Values estimated by a neural network for real and hypothetical materials

crystal & method & density ρ [g/cm3] \\
\hline
melt-quenched amorphous yttrium silicon tantalum oxynitride (Y$_{0.5}$Si$_{0.38}$Ta$_{0.12}$O$_{1.652}$N$_{0.105}$) & an ML model of a learned potential & 4.66 \\
melt-quenched amorphous silicon aluminum strontium oxynitride (Si$_{0.49}$Al$_{0.4}$Sr$_{0.11}$O$_{1.403}$N$_{0.191}$) & an ML model of a learned potential & 2.84 \\
melt-quenched amorphous Te$_{0.39}$Ge$_{0.35}$Si$_{0.13}$Sb$_{0.13}$ & an ML model of a learned potential & 5.07 \\
amorphous Si61Al36Ti3 oxide & an ML model of a learned potential & 2.37 \\
melt-quenched amorphous Ta$_{0.47}$Al$_{0.44}$Sr$_{0.09}$O$_{1.93}$ & an ML model of a learned potential & 5.53 \\
melt-quenched amorphous germanium tantalum strontium oxynitride (Ge$_{0.58}$Ta$_{0.26}$Sr$_{0.16}$O$_{1.09}$N$_{0.587}$) & an ML model of a learned potential & 5.26 \\
melt-quenched amorphous S$_{0.48}$Sb$_{0.28}$As$_{0.19}$Ge$_{0.05}$ & an ML model of a learned potential & 3.96 \\
melt-quenched amorphous Si$_{0.82}$Al$_{0.12}$La$_{0.06}$O$_x$ & an ML model of a learned potential & 2.47 \\